Dy2 In1 Ir8 Si4 (P-42_1m) was studied in ML-r²SCAN, where its cohesive energy equals 6.6 eV/atom.
Dy4 P9 Ru1 Ta2 Zr8 (P-3m1) was studied in ML-r²SCAN, where its cohesive energy equals 6.1 eV/atom.
Ge3 La2 Pt4 Zr1 (P-4m2) was studied in ML-r²SCAN, where its cohesive energy equals 5.9 eV/atom.
Bi1 Rh2 Si3 (P1) was studied in ML-r²SCAN, where its cohesive energy equals 5.0 eV/atom.
Within ML-r²SCAN, B3 Lu1 O6 (Pna2_1) is found to have a cohesive energy of 6.9 eV/atom.
Ag1 H6 Li1 Na2 (P-1) was studied in ML-r²SCAN, where its cohesive energy equals 2.2 eV/atom.
As4 Cs9 O16 Sc1 Se2 (R3) was studied in ML-r2SCAN+rVV10, where its cohesive energy equals 4.2 eV/atom.
Pt1 Sb2 Y6 (P-62m) was studied in ML-r2SCAN+rVV10, where its cohesive energy equals 5.2 eV/atom.